| Formula | Space group | Method | Phonon-limited resistivity at 300 K [μΩ cm] |
|---|---|---|---|
| SrY7Al8Cu14Au2 | Pm | ML-DFT-r2SCAN | 50 |
| Ag2 Ge2 Sr1 | I4/mmm, tetragonal | ML-DFT-r2SCAN | 12 |
| YSb3 | P63/mmc | ML-PBEsol+SOC | 36 |
| Mo3 Ni1 | Pm-3n, cubic | ML-PBEsol+SOC | 44 |
| N5 Ta1 Ti4 | I4/mmm, tetragonal | ML-DFT-r2SCAN | 25 |
| Hg1 Sb1 Sn4 Te3 | R3m, rhombohedral | ML-DFT-r2SCAN | 79 |
| La8VGa2Pt10 | R-3m | ML-DFT-r2SCAN | 103 |
| C1 Nb2 S1 Te1 | P3121, trigonal | ML-DFT-r2SCAN | 90 |
| Cu2 Ge2 Y1 | I4/mmm, tetragonal | ML-DFT-r2SCAN | 13 |
| O1 Sb1 Si2 Zr5 | Cmcm, orthorhombic | ML-PBEsol+SOC | 63 |
| Zr3Rh3Al | Cmcm | ML-DFT-r2SCAN | 63 |
| Ho2 In8 Y1 | Pm, monoclinic | ML-DFT-r2SCAN | 24 |
| Re2 Si1 V1 | Fm-3m, cubic | ML-DFT-PBEsol | 14 |
| Ca3 Cu2 Ru1 | Pnma, orthorhombic | ML-DFT-r2SCAN | 42 |
| PuSiPO | P4mm | ML-DFT-PBEsol | 75 |
| Cr1 W3 | P4/mmm, tetragonal | ML-PBEsol+SOC | 7 |
| Ag1 Mn3 Na1 Sb7 Zr15 | Fm-3m, cubic | ML-DFT-r2SCAN | 110 |
| Cu1 In1 La1 | P63/mmc, hexagonal | ML-DFT-r2SCAN | 67 |
| C3 Ga1 Ta4 | P63/mmc, hexagonal | ML-DFT-r2SCAN | 35 |
| Zr3Cu4Sn4 | I-42m | ML-DFT-PBEsol | 55 |
| MnFe2Si3 | Cmmm | ML-DFT-PBEsol | 21 |
| Al7 Ge3 Mg3 Ru1 | R3m, rhombohedral | ML-DFT-r2SCAN | 42 |
| YU3C4 | Pm-3m | ML-DFT-r2SCAN | 49 |
| Ni2 Pt1 Sb6 | F-43m, cubic | ML-DFT-r2SCAN | 25 |
| Ge27 Ho1 Li28 Mn6 | Immm, orthorhombic | ML-DFT-r2SCAN | 94 |
| Sc2S | P-31m | ML-DFT-r2SCAN | 89 |
| In2 Sr5 | Ibam, orthorhombic | ML-DFT-PBEsol | 114 |
| Mg8Nb6Ge7 | Cmcm | ML-DFT-r2SCAN | 68 |
| Al1 Mn1 Sc1 | Pm, monoclinic | ML-DFT-r2SCAN | 101 |
| Al2 La5 Ru3 | I213, cubic | ML-DFT-r2SCAN | 223 |
| NbSnAs | P4/nmm | ML-PBEsol+SOC | 60 |
| Ni4Al5Si2 | P-3m1 | ML-DFT-r2SCAN | 7 |